monoclinic intermetallic Pd2Au3Zn2 (C2/m) by ML-r2SCAN -> ħω_p (max) 7.44 eV